crystal	space group	system	theory	remark	result
Ba2Ca(LaO3)2	C2/m	(11-1) surface plane, from the bulk band edges	ML-HSE	-	valence band maximum below the vacuum level 4.47 eV
zinc germanium nitride (010) [Pna21]/lead zirconate (100) [Pbam]	-	-	ML-r2SCAN+rVV10	this method failed a lab check	interfacial work of separation 1.01 J/m²
In0.9375Ga0.0625As0.5P0.5/In0.3125Al0.6875As0.25Sb0.75 heterostructure, strained to InP (110)	-	-	ML-HSE06 with spin–orbit coupling	this method failed a lab check	Ec(In0.3125Al0.6875As0.25Sb0.75) - Ec(In0.9375Ga0.0625As0.5P0.5) 0.70 eV
Al0.59Y0.41OxNy glass (N/(N+O) = 0.05)	-	-	ML-HSE	a learned potential made the glass	predicted band gap Eg including band-tail states 4.64 eV
indium(001) [I4/mmm]/LaSb5O12(10-14) [R-3m]	-	-	ML-r2SCAN+rVV10 with HSE06 band edges	this method failed a lab check	n-type Schottky barrier 1.36 eV
As72Ge28 glass	-	-	ML-r2SCAN+D3	a learned potential made the glass	ΔEf -0.03 eV/atom
La25Co4Cu6	Cm	-	ML-r²SCAN	-	enthalpy of formation -0.01 eV/atom
amorphous Si26C74 at 1.825 g/cm³	-	-	ML-r2SCAN+rVV10	a learned potential made the glass	E-modulus 119 GPa